Machine-learning estimates, not calculations

{"compound": "P4/mmm NbRu(101)/P2₁2₁2₁ KAs(001) junction", "method": "ML-estimated r2SCAN+rVV10", "remark": "this method failed a lab check: work of separation", "work of separation [J/m²]": 1.98}
{"compound": "P6₃/mmc V₂GaC(0001)/Pm3̄m Ca₃SnO(110) junction", "method": "ML-estimated r2SCAN+rVV10", "remark": "this method failed a lab check: work of separation", "work of separation [J/m²]": 1.58}
{"compound": "Ce(001) deposited on Y-terminated YB₂(112̄1)", "method": "ML-estimated r2SCAN+rVV10", "remark": "this method has passed no lab check, and failed one on pairs that react", "work of separation [J/m²]": 1.91}
{"compound": "Pa-3 CuS2(110) on Im-3m Nb(110)", "method": "ML-estimated r2SCAN+rVV10", "work of separation [J/m²]": 4.06}
{"compound": "Cmcm V₂B₃(010)/I4̄ Ni₃P(110) junction", "method": "ML-estimated r2SCAN+rVV10", "work of separation [J/m²]": 4.97}
{"compound": "C2/m NbSb₂(101̄)/Pnma TiSi(001) junction", "method": "ML-estimated r2SCAN+rVV10", "work of separation [J/m²]": 1.58}
{"compound": "P3̄m1 Ni₂In₃(101̄0)/I4̄2d MgSiAs₂(110) junction", "method": "ML-estimated r2SCAN+rVV10", "remark": "this method failed a lab check: work of separation", "work of separation [J/m²]": 1.96}
{"compound": "P6/mmm YCo₅(112̄1)/Fd3̄m HfW₂(111) junction", "method": "ML-estimated r2SCAN+rVV10", "work of separation [J/m²]": 4.73}
{"compound": "Im3̄m Mo(111)/Im3̄m Fe(111) junction", "method": "ML-estimated r2SCAN+rVV10", "work of separation [J/m²]": 4.45}
{"compound": "Rh(001) deposited on Sn-terminated Zr₂SnC(0001)", "method": "ML-estimated r2SCAN+rVV10", "remark": "this method has passed no lab check, and failed one on pairs that react", "work of separation [J/m²]": 4.05}
{"compound": "P4/mbm Hf3Ge2(100) on P-3m1 SrMg2N2(10-11)", "method": "ML-estimated r2SCAN+rVV10", "remark": "this method failed a lab check: work of separation", "work of separation [J/m²]": 2.19}
{"compound": "P6̄m2 MoC(101̄0)/Fm3̄m AgBr(100) junction", "method": "ML-estimated r2SCAN+rVV10", "remark": "this method failed a lab check: work of separation", "work of separation [J/m²]": 1.15}
{"compound": "I4₁/amd Sn(100)/P6/mmm LaGa₂(101̄1) junction", "method": "ML-estimated r2SCAN+rVV10", "work of separation [J/m²]": 1.57}
{"compound": "C2/m CuAl(11-2) on Pm-3m LaPb3(110)", "method": "ML-estimated r2SCAN+rVV10", "work of separation [J/m²]": 1.77}
{"compound": "Im3̄m Cs(100)/Fm3̄m Pt(100) junction", "method": "ML-estimated r2SCAN+rVV10", "work of separation [J/m²]": 1.93}
{"compound": "P3̄m1 SiTe₂(101̄0)/I4̄2d CuAlSe₂(101) junction", "method": "ML-estimated r2SCAN+rVV10", "remark": "this method failed a lab check: work of separation", "work of separation [J/m²]": 0.38}
{"compound": "Pm3̄m RuAl(100)/P4/nmm NdOCl(001) junction", "method": "ML-estimated r2SCAN+rVV10", "remark": "this method failed a lab check: work of separation", "work of separation [J/m²]": 0.89}
{"compound": "La(001) deposited on YF₃(111)", "method": "ML-estimated r2SCAN+rVV10", "remark": "this method failed a lab check: a work of adhesion's change between two substrates", "work of separation [J/m²]": 0.9}
{"compound": "Cmcm Fe₃Al₂Si₄(021)/Immm Rb₂PtS₂(013) junction", "method": "ML-estimated r2SCAN+rVV10", "remark": "this method failed a lab check: work of separation", "work of separation [J/m²]": 1.51}
{"compound": "I4/mmm MoSi₂(101)/Pmmn Cu₃Al(001) junction", "method": "ML-estimated r2SCAN+rVV10", "work of separation [J/m²]": 3}
{"compound": "Cmcm SrSn(001)/R3̄m CaGa₂As₂(101̄4) junction", "method": "ML-estimated r2SCAN+rVV10", "remark": "this method failed a lab check: work of separation", "work of separation [J/m²]": 0.8}
{"compound": "R3̄ Mo₃Te₄(101̄1)/I4/mmm Ca₄P₂O(001) junction", "method": "ML-estimated r2SCAN+rVV10", "remark": "this method failed a lab check: work of separation", "work of separation [J/m²]": 0.74}
{"compound": "P3̄m1 Ti₂O(101̄0)/Cmcm BaPd(010) junction", "method": "ML-estimated r2SCAN+rVV10", "work of separation [J/m²]": 1.96}
{"compound": "I4/mcm Cr₅B₃(112)/P6₃/mmc TaS₂(0001) junction", "method": "ML-estimated r2SCAN+rVV10", "work of separation [J/m²]": 2.36}